Surrogate-model predictions

Within estimated r²SCAN+rVV10, TbHg(100) deposited on Nb3Si2(111) is found to have an ideal work of separation (W_sep) of 3.03 J m⁻².
HfSi2(101) covered by Au(111) was studied in estimated r²SCAN+rVV10 (remark: this method has passed no lab check, and failed one on pairs that react), where its separation work equals 2.5 J m⁻².
PdCoO2(0001) deposited on IrGe(001) was studied in estimated r²SCAN+rVV10, where its ideal work of separation (W_sep) equals 4.05 J m⁻².
Within estimated r²SCAN+rVV10, AlB2(0001) deposited on RbSmS2(0001) (remark: this method failed a lab check: work of separation) is found to have an ideal work of separation (W_sep) of 0.32 J m⁻².
Within estimated r²SCAN+rVV10, TaC(100) deposited on Ni3C(10-14) is found to have an ideal work of separation (W_sep) of 3.47 J m⁻².
ZnSe(111)A deposited on SrZn2P2(0001) was studied in estimated r²SCAN+rVV10, where its ideal work of separation (W_sep) equals 0.88 J m⁻².
RuP2(101) deposited on SrHfO3(010) was studied in estimated r²SCAN+rVV10, where its ideal work of separation (W_sep) equals 1.61 J m⁻².
Ti2N(110) deposited on Ni3Si(100) was studied in estimated r²SCAN+rVV10, where its ideal work of separation (W_sep) equals 4.74 J m⁻².